- CoSrP4O12 (P1), at 300 K: ML-r2SCAN+U percentage contribution of four-phonon processes to the scattering of heat-carrying phonons 22.1
- triclinic Ge9P8N4 (P1, triclinic), 300 K: ML-r²SCAN percentage contribution of four-phonon processes to the scattering of heat-carrying phonons 5.68
- rhombohedral CdSi4Ge4Se (R3m, rhombohedral), 300 K: ML-r²SCAN percentage contribution of four-phonon processes to the scattering of heat-carrying phonons 14.1
- monoclinic CoSn3As4Pd4N2O15 (C2/m, monoclinic), 300 K: ML-r²SCAN percentage contribution of four-phonon processes to the scattering of heat-carrying phonons 11.4